Surrogate-model predictions

- alpha-calcium fluoride, Cu–Co defect pair (Cu_i–Co_i): ML-predicted HSE E_bind for (Co_i–Cu_i)•••• from Co_i•• + Cu_i•• (isolated defects minus complex) -1.16 eV
- zinc-blende gallium arsenide, Ni–S defect pair (Ni_i–S_As): ML-HSE E_bind for (S_As–Ni_i)• from S_As• + Ni_i× (isolated defects minus complex) 0.09 eV
- HfO2 (space group Pca21), C on O's site next to S on O's site: ML-HSE E_bind for (C_O–S_O)′′′′ from C_O′′ + S_O′′ (isolated defects minus complex) 0.01 eV
- zinc-blende gallium antimonide (space group F-43m), migration of the Zr_Ga–V_Ga pair, q = +1: surrogate r²SCAN migration barrier 1.91 eV
- 4H-silicon carbide, complex of a H interstitial defect and vanadium substituting for C: ML-estimated HSE (remark: shallow levels aren't counted) (+2/0) transition level above the valence band 1.22 eV
- hexagonal lanthanum oxide (space group P-3m1), Mo–Ga defect pair (MoLa–GaLa): surrogate HSE E_bind for (Ga_La–Mo_La)′′ from Ga_La′′ + Mo_La× (isolated defects minus complex) 0.37 eV
- corundum alumina (space group R-3c), interstitial Ag diffusion, q = 0: surrogate r²SCAN migration barrier 1.25 eV
- InGaZnO4 (space group P2/m), B on Zn's site next to Na on Ga's site, an ordered alloy: surrogate HSE E_bind for Fermi energy at the valence band edge (isolated defects minus complex) 0.63 eV
- α-tin monoxide, F–Fe defect pair (F_i–Fe_Sn): ML-predicted HSE (remark: shallow levels aren't counted) (0/-1) acceptor level below the conduction band 0.07 eV
- BeO (space group P63mc), Zr migration by the vacancy mechanism, wurtzite, on Be's site, paired with a vacancy of Be, charge 0: estimated HSE migration barrier 2.47 eV
- wurtzite zinc oxide (space group P63mc), migration of the Si_O–V_O pair, q = 0: ML-r²SCAN migration barrier 2.17 eV
- diamond-cubic carbon (space group Fd-3m), migration of the Fe_C–V_C pair, q = 0: ML-predicted r²SCAN migration barrier 8.1 eV
- anatase titanium dioxide, complex of a vanadium interstitial defect and C substituting for Ti: ML-HSE E_bind for (C_Ti–vanadium_i)′ from C_Ti× + vanadium_i× + e⁻ (isolated defects minus complex) 1.36 eV
- zinc-blende aluminum arsenide, Cu–Lu defect pair (Cu_i–Lu_Al): surrogate HSE E_bind for Fermi energy at mid-gap (isolated defects minus complex) 0.21 eV
- zinc-blende cadmium telluride (space group F-43m), migration of the O_Te–V_Te pair, q = 0: surrogate r²SCAN migration barrier 1.68 eV
- low quartz (silica), Fe–P defect pair (Fe_i–P_Si): estimated HSE E_bind for Fermi energy at the valence band edge (isolated defects minus complex) -2.21 eV
- cubic boron nitride, Sn–S defect pair (SnB–SN): estimated HSE E_bind for (S_N–Sn_B)•• from S_N• + Sn_B• (isolated defects minus complex) -1.63 eV
- diamond cubic Si (space group Fd-3m), Au on Si's site next to interstitial N: ML-estimated HSE E_bind for (Au_Si–N_i)• from Au_Si× + N_i• (isolated defects minus complex) 1.1 eV
- Si2N2O (space group Cmc21), Mo migration by the interstitial mechanism, orthorhombic, charge +1: ML-HSE migration barrier 0.54 eV
- rutile tin dioxide, Sr–Ga defect pair (SrSn–GaO): ML-predicted HSE (remark: shallow levels aren't counted) (+1/-1) transition level above the valence band 2.69 eV
- CuAu-I ordered In0.5Ga0.5As (space group P-4m2), vacancy–N defect pair (VGa–NAs), ordered alloy structure: ML-estimated HSE (remark: shallow levels aren't counted) (-1/-2) double acceptor level above the valence band 0.25 eV
- β-silicon nitride (space group P63/m), O–Mn defect pair (O_i–Mn_Si): ML-HSE E_bind for (Mn_Si–O_i)′′′′ from Mn_Si′′ + O_i′′ (isolated defects minus complex) -1.29 eV
- HfSiO4 (space group I41/amd), W migration by the interstitial mechanism, zircon-type, charge 0: ML-estimated r²SCAN migration barrier 1.18 eV
- Ge (space group Fd-3m), W migration by the interstitial mechanism, diamond-cubic, charge +2: surrogate r²SCAN migration barrier 1.22 eV
- m-zirconia, F–Ba defect pair (F_i–Ba_Zr): estimated HSE E_bind for (Ba_Zr–F_i)′ from Ba_Zr× + F_i′ (isolated defects minus complex) 1.86 eV
- zinc-blende boron arsenide, Se–Ga defect pair (SeAs–GaB): surrogate HSE E_bind for Fermi energy at the conduction band edge (isolated defects minus complex) 0.32 eV
- rock-salt magnesium oxide (space group Fm-3m), interstitial Co diffusion, q = +2: ML-estimated r²SCAN migration barrier 0.58 eV
- argutite (germanium dioxide), Cr–F defect pair (Cr_i–F_O): ML-predicted HSE (remark: shallow levels aren't counted) (+3/+2) triple donor level below the conduction band 1.55 eV
- SiGe (space group F-43m), Cr migration by the interstitial mechanism, ordered zinc-blende, charge +3: ML-r²SCAN migration barrier 1.26 eV
- cubic ceria, Na–Ca defect pair (NaCe–CaCe): ML-predicted HSE (remark: shallow levels aren't counted) (-3/-5) transition level above the valence band 1.79 eV
- cubic Y2O3 (space group Ia-3), C on O's site next to interstitial H: ML-predicted HSE (remark: shallow levels aren't counted) (+7/+5) transition level above the valence band 1.08 eV
- wurtzite gallium nitride, O–Ba defect pair (ON–BaGa): ML-predicted HSE E_bind for (Ba_Ga–O_N)•• from Ba_Ga• + O_N• (isolated defects minus complex) 0.45 eV